# A fitted model's guesses (not first-principles results)

BaGa2SiS6 (P1)
functional: ML-DFT (r2SCAN)
r2SCAN high-frequency relative permittivity: 5.1

Y<sub>6</sub>GaSe<sub>5</sub> (C2/m)
functional: ML-DFT (r2SCAN)
plasma energy: 4.2 eV

amorphous Si17As6Se55Te22
functional: an ML model of a learned potential
specific mass: 4.0 g cm⁻³

Ru(10-11)/1L HfSe<sub>2</sub> contact
functional: ML-r²SCAN+rVV10
W<sub>ad</sub> (unrelaxed): 1.5 J/m²

tantalum germanium tungsten silicon oxide glass (Ge/(Ta+Ge+W+Si) = 0.31, W/(Ta+Ge+W+Si) = 0.1, Si/(Ta+Ge+W+Si) = 0.05)
functional: ML-DFT (r2SCAN)
remark: a learned potential made the glass
total dielectric constant (electronic + ionic): 12

CaY<sub>2</sub>HfO<sub>6</sub> (R3)
functional: ML-DFT (r2SCAN)
static dielectric constant ε<sub>0</sub>: 14

Mg<sub>2</sub>CdBe<sub>2</sub>Te<sub>5</sub> (P2<sub>1</sub>), F-on-Te substitution
functional: an ML model of the study of a defect (r²SCAN+rVV10, against HSE06's band edges, with one trapped carrier's self-interaction removed)
remark: further charges may be stable
defect formation enthalpy at mid-gap E<sub>F</sub> under the growth conditions most favourable to the defect: 2.0 eV

Sr<sub>4</sub>BiZrV<sub>6</sub>O<sub>22</sub> (P1)
functional: ML-DFT (r2SCAN)
heat of formation: -2.9 eV atom⁻¹

K<sub>2</sub>YNb<sub>5</sub>O<sub>15</sub>(310) surface (Cmmm)
functional: ML-DFT (r2SCAN)
IP: 6.2 eV

crystalline VC/a-HfSiO<sub>4</sub> interface
functional: ML-DFT (r2SCAN)
remark: a learned potential made the glass
W<sub>sep</sub> (unrelaxed): 0.7 J/m²

K<sub>2</sub>In<sub>2</sub>BiSb (Cm)
functional: ML-r²SCAN+rVV10
shear modulus: 14 GPa

ZnON glass (50.6 at.% Zn, 46.9 at.% O and 2.5 at.% N)
functional: ML-r²SCAN with HSE06's shift
remark: a learned potential made the glass; this method failed a lab check
predicted Tauc optical gap: 2.0 eV

LaAlO<sub>3</sub>(10−14) (rhombohedral perovskite structure)–Sr(111) interface
functional: ML-r²SCAN+rVV10
remark: this method failed a lab check
work of separation (WoS): 1.0 J/m²

La<sub>2</sub>Rh<sub>2</sub>Zn (C2/c), interstitial La diffusion, path: the easiest
functional: ML-r²SCAN on a learned potential's paths
E<sub>mig</sub>: 0.5 eV

C<sub>20</sub>H<sub>20</sub>N<sub>6</sub>O<sub>8</sub>Zn (P-1)
functional: ML-r²SCAN+rVV10
heat of formation: -0.3 eV atom⁻¹

SiTe glass (atomic ratio Si:Te = 25:75)
functional: ML-r²SCAN+D3
remark: a learned potential made the glass
energy of formation per atom: 0.0 eV atom⁻¹